Values estimated by a neural network for possibly hypothetical materials (not first-principles results):

ML-r2SCAN+rVV10 with HSE06 band edges run on R-3 Mo3Te4(01-12)/I4/mmm Bi2O2Te(103) interface (remark: this method failed a lab check) finished: Φ_Bn = -0.13 eV
ML-r2SCAN+rVV10 with HSE06 band edges run on P42/mnm TaO2(100)/Fm-3m BaS(100) interface, lattice match 2 (remark: this method failed a lab check) finished: Φ_Bn = 0.72 eV
ML-r2SCAN+rVV10 with HSE06 band edges run on Fm-3m Au(111)/Cmc21 Bi2SiO5(100) interface (remark: this method failed a lab check) finished: Φ_Bn = 1.05 eV
ML-r2SCAN+rVV10 with HSE06 band edges run on Fm-3m Au(110) on R-3c AlF3(11-20) (remark: this method failed a lab check) finished: Φ_Bn = 2.08 eV
ML-r2SCAN+rVV10 with HSE06 band edges run on Pmmn Ag3Sn(100)/Fd-3m ZnCr2O4(111) interface (remark: this method failed a lab check) finished: Φ_Bn = 2.25 eV
ML-r2SCAN+rVV10 with HSE06 band edges run on Fm-3m NdS(100)/P-1 HfZrO4(001) [baddeleyite (001)] interface (remark: this method failed a lab check; 4f levels left out) finished: Φ_Bn = 0.64 eV
ML-r2SCAN+rVV10 with HSE06 band edges run on Im-3m Na(110)/F-43m GaP(110) interface (remark: this method failed a lab check) finished: Φ_Bn = 1.17 eV
ML-r2SCAN+rVV10 with HSE06 band edges run on Im-3m Ta(110) on P3221 CaIr2P2(0001) (remark: this method failed a lab check) finished: Φ_Bn = 0.44 eV
ML-r2SCAN+rVV10 with HSE06 band edges run on Im-3m Li(100) on Cmce KO(010) (remark: this method failed a lab check) finished: Φ_Bn = 1.22 eV
ML-r2SCAN+rVV10 with HSE06 band edges run on P63/mmc Mo2GaC(10-10)/I-42d CdSnP2(110) interface (remark: this method failed a lab check) finished: Φ_Bn = 0.27 eV
ML-r2SCAN+rVV10 with HSE06 band edges run on P-6m2 NbN(10-12)/Fm-3m MgO(100) interface, lattice match 2 (remark: this method failed a lab check) finished: Φ_Bn = 2.46 eV
ML-r2SCAN+rVV10 with HSE06 band edges run on Pm-3m TaIr3(111) on I-4 BPO4(100) (remark: this method failed a lab check) finished: Φ_Bn = 3.51 eV
ML-r2SCAN+rVV10 with HSE06 band edges run on Fm-3m ScSb(100) on I41/a ZrGeO4(112) (remark: this method failed a lab check) finished: Φ_Bn = 1.70 eV
ML-r2SCAN+rVV10 with HSE06 band edges run on Fm-3m TiN(100)/Immm Sr2PdO3(001) interface (remark: this method failed a lab check) finished: Φ_Bn = 0.38 eV
ML-r2SCAN+rVV10 with HSE06 band edges run on Pm-3m Ti3AlN(100) on P4mm PbTiO3(100) (remark: this method failed a lab check) finished: Φ_Bn = 0.33 eV
ML-r2SCAN+rVV10 with HSE06 band edges run on C2/m TiO(20-1)/Fm-3m AgCl(100) interface (remark: this method failed a lab check) finished: Φ_Bn = 0.20 eV
ML-r2SCAN+rVV10 with HSE06 band edges run on P63/mmc Hf(0001)/Pm-3m KTaO3(110) interface (remark: this method failed a lab check) finished: Φ_Bn = -0.28 eV
ML-r2SCAN+rVV10 with HSE06 band edges run on C2/m CuAl(001) on F-43m LuNiSb(110) (remark: this method failed a lab check) finished: Φ_Bn = 0.24 eV
ML-r2SCAN+rVV10 with HSE06 band edges run on Pmmn CuTe(001)/C2/m MnPS3(001) interface (remark: this method failed a lab check) finished: Φ_Bn = 1.07 eV
ML-r2SCAN+rVV10 with HSE06 band edges run on P63/mmc Ru(0001)/P42/mnm SnO2(100) interface (remark: this method failed a lab check) finished: Φ_Bn = -0.06 eV
ML-r2SCAN+rVV10 with HSE06 band edges run on I4/mcm TiSb2(112)/P42/mnm SnO2(101) interface (remark: this method failed a lab check) finished: Φ_Bn = -0.21 eV
ML-r2SCAN+rVV10 with HSE06 band edges run on Fm-3m ZrN(100)/P42/mnm ZnSb2O6(100) interface (remark: this method failed a lab check) finished: Φ_Bn = -0.47 eV
ML-r2SCAN+rVV10 with HSE06 band edges run on Pm-3m YPt3(100)/Fm-3m Li3Sb(111) interface (remark: this method failed a lab check) finished: Φ_Bn = 0.71 eV
ML-r2SCAN+rVV10 with HSE06 band edges run on R-3m Pt3Te4(0001)/P63mc CdSe(10-10) interface (remark: this method failed a lab check) finished: Φ_Bn = 0.43 eV
ML-r2SCAN+rVV10 with HSE06 band edges run on P-6m2 ZrTe(10-11)/P-3m1 CaMg2As2(0001) interface (remark: this method failed a lab check) finished: Φ_Bn = 0.55 eV
ML-r2SCAN+rVV10 with HSE06 band edges run on P-3m1 Ni2In3(0001)/Pnma SrH2(001) interface (remark: this method failed a lab check) finished: Φ_Bn = 1.44 eV
ML-r2SCAN+rVV10 with HSE06 band edges run on P63/mmc Ti2AlN(10-10) on I4/mmm Sr4As2O(001) (remark: this method failed a lab check) finished: Φ_Bn = 0.23 eV
ML-r2SCAN+rVV10 with HSE06 band edges run on P63/mmc PtSb(10-10)/P42/mnm ZnSb2O6(100) interface (remark: this method failed a lab check) finished: Φ_Bn = -0.21 eV
ML-r2SCAN+rVV10 with HSE06 band edges run on Fm-3m TiN(100)/Pnma Sr2Ge(100) interface (remark: this method failed a lab check) finished: Φ_Bn = 0.51 eV
ML-r2SCAN+rVV10 with HSE06 band edges run on Pm-3m TbMg(110)/F-43m ZrCoBi(110) interface (remark: this method failed a lab check; 4f levels left out) finished: Φ_Bn = 0.48 eV
ML-r2SCAN+rVV10 with HSE06 band edges run on Pm-3m AuZn(110)/F-43m ZnS(110) interface (remark: this method failed a lab check) finished: Φ_Bn = 1.57 eV
ML-r2SCAN+rVV10 with HSE06 band edges run on Fm-3m Al(100)/Pm-3m Ca3SnO(110) interface (remark: this method failed a lab check) finished: Φ_Bn = 0.65 eV